# Output of a DFT surrogate for possibly hypothetical materials

At the ML-r²SCAN+rVV10 level, triclinic Cs2LuYSi2S8 (P1) shows an effective mass of holes of 2.9 mₑ. According to ML-HSE, orthorhombic NdGaO3 (Pnma) has an ε_inf of 4.2.